Ru$_3$Si gate on a-HfO$_2$ by ML-r²SCAN (remark: a learned potential made the glass) → unrelaxed work of separation 1.83 J/m²
AlPd gate on a-SiO$_2$ by ML-r²SCAN (remark: a learned potential made the glass) → unrelaxed work of separation 0.47 J/m²
crystalline Sc$_3$Zr gate on a-HfO$_2$ by ML-r²SCAN (remark: a learned potential made the glass) → unrelaxed work of separation 4.42 J/m²
crystalline MoTiN$_2$ gate on a-SiO$_2$ by ML-r²SCAN (remark: a learned potential made the glass) → unrelaxed work of separation 0.83 J/m²
Fe$_3$Y gate on a-HfO$_2$ by ML-r²SCAN (remark: a learned potential made the glass) → unrelaxed work of separation 3.12 J/m²
Mn$_3$Pt gate on a-HfO$_2$ by ML-r²SCAN (remark: a learned potential made the glass) → unrelaxed work of separation 2.38 J/m²
Ba$_3$Tl gate on a-SiO$_2$ by ML-r²SCAN (remark: a learned potential made the glass) → unrelaxed work of separation 2.63 J/m²
crystalline Ta3Zr on amorphous HfO2 by ML-r²SCAN (remark: a learned potential made the glass) → unrelaxed work of separation 3.39 J/m²
crystalline Zr$_3$TiN$_4$ gate on a-Al$_2$O$_3$, with 4.5 O/nm² at the interface by ML-r²SCAN (remark: a learned potential made the glass) → unrelaxed work of separation 4.34 J/m²
crystalline RhTa gate on a-Al$_2$O$_3$, with 4.5 O/nm² at the interface by ML-r²SCAN (remark: a learned potential made the glass) → unrelaxed work of separation 2.64 J/m²
Pt$_3$Au gate on a-SiO$_2$ by ML-r²SCAN (remark: a learned potential made the glass) → unrelaxed work of separation 0.27 J/m²
crystalline MoTaN$_2$ gate on a-Al$_2$O$_3$ by ML-r²SCAN (remark: a learned potential made the glass) → unrelaxed work of separation 1.25 J/m²